Estimated by a model fitted to DFT

ScSe(100)/Ni3Ge(100) junction by ML-r²SCAN+rVV10 → work of separation 2.9 J m⁻²
Cmce CoGe2(110) on P63/mmc PtSn(10-11) by ML-r²SCAN+rVV10 → work of separation 2.5 J m⁻²
YIr2(100)/PtSn(10-10) junction by ML-r²SCAN+rVV10 → work of separation 3.1 J m⁻²
hexagonal La(0001)/Al4C3(0001) junction by ML-r²SCAN+rVV10 (remark: this method failed a lab check: work of separation) → work of separation 1.4 J m⁻²
Fm-3m HfN(100) on Immm Nb3B4(001) by ML-r²SCAN+rVV10 → work of separation 5.4 J m⁻²
Mg(10-11)/ThN(100) junction by ML-r²SCAN+rVV10 → work of separation 1.3 J m⁻²
NdRhO3(001)/SnO2(101) junction by ML-r²SCAN+rVV10 → work of separation 2.1 J m⁻²
ZrS(001)/ScB2(11-20) junction by ML-r²SCAN+rVV10 → work of separation 2.1 J m⁻²
Ga2AsP(001) [zincblende (100)]/RuS2(100) junction by ML-r²SCAN+rVV10 → work of separation 1.5 J m⁻²
Co2FeAl(100)/FeCo(110) junction by ML-r²SCAN+rVV10 → work of separation 4.4 J m⁻²
Cr3C2(001)/Pr2O2S(01-11) junction by ML-r²SCAN+rVV10 (remark: this method failed a lab check: work of separation) → work of separation 1.7 J m⁻²
Cu3Sn(001)/TbAs(100) junction by ML-r²SCAN+rVV10 → work of separation 1.1 J m⁻²
Pm-3m HfIr3(111) on P-3m1 Sc2C(0001) by ML-r²SCAN+rVV10 → work of separation 4.3 J m⁻²
V3Si(100)/MgO(100) junction by ML-r²SCAN+rVV10 (remark: this method failed a lab check: work of separation) → work of separation 1.2 J m⁻²
KO(010)/cubic GeTe(100) junction by ML-r²SCAN+rVV10 → work of separation 0.4 J m⁻²
PrHg(100)/ZrB2(11-20) junction by ML-r²SCAN+rVV10 → work of separation 3.2 J m⁻²
HfRu(100)/Ni3C(10-14) junction by ML-r²SCAN+rVV10 → work of separation 5.3 J m⁻²
CuPd(110) on a TiSi2(010) (C49 structure) substrate by ML-r²SCAN+rVV10 (remark: this method has passed no lab check, and failed one on pairs that react) → work of separation 3.7 J m⁻²